Estimates, from a fitted model

ML-estimated bandgap [eV]:
LaH6C5O7, 5.14
Ag2CuO2, 1.03
Zn2.4Mg0.6P2, 1.48
Cl5GdHg, 4.30
CoSiTe3, 0.49
BaSnTe4Tl2, 0.77
KSiGeCl7, 4.68
Sb2Se6SnTl2 (P-3), 0.90
Br2Cu2O, 1.69
Tl5Hg3BS7, 1.82
Cl3GaH3N (Pbca), 5.67
NbAg7Te6, 0.87
Cd3Eu4Se10Zn3, 2.22
K2OsBr5.98F0.02, 1.80
In0.21Ga0.79As, 1.13
BrHg3PS4, 2.58